Surrogate-model predictions

At the ML-predicted HSE06 level, the Lu–Mn complex (Lu_Hf–Mn_i) in m-HfO2 shows a complex binding energy (positive means attraction) for neutral defects of 3.37 eV.